Approximate values: calculated results with some random noise added.

The entry for the interface between AlAs and the GaAs(001) substrate records the approximate HSE06 conduction band step from GaAs to AlAs as 0.27 eV.
If approximate r²SCAN is used for the interface between Ge and the Si(001) substrate, the resulting conduction band step from Si to Ge is 0.32 eV.
System: the interface between AlN and the GaN(0001) substrate; functional: approximate HSE06; conduction band step from GaN to AlN: 1.3 eV.
The approximate r²SCAN number for the conduction band step from GaN to Al₀.₂₅Ga₀.₇₅N of the interface of Al0.25Ga0.75N on GaN(0001) is 0.25 eV.
Using approximate HSE06, we find that the conduction band step from Si₀.₂₅Ge₀.₇₅ to Ge for the interface of Ge on Si0.25Ge0.75(001) (remark: the alloy is an ordered stand-in) is 0.0 eV.
The predicted conduction band step from Si to Si₀.₅Ge₀.₅ for the Si₀.₅Ge₀.₅-on-Si(111) heterojunction (remark: the alloy is an ordered stand-in), using approximate r²SCAN, is about -0.06 eV.
At the approximate HSE06 level, the conduction band step from InP to In₀.₅Ga₀.₅As for the interface between In₀.₅Ga₀.₅As and the InP(001) substrate is -0.38 eV.
Property: conduction band step from Si to Si₀.₅Ge₀.₅; system: the Si₀.₅Ge₀.₅-on-Si(110) heterojunction (remark: the alloy is an ordered stand-in); approximate r²SCAN value: about 0.0 eV.
The approximate r²SCAN number for the conduction band step from GaAs to In₀.₂₅Ga₀.₇₅As of the interface between In₀.₂₅Ga₀.₇₅As and the GaAs(001) substrate is -0.33 eV.
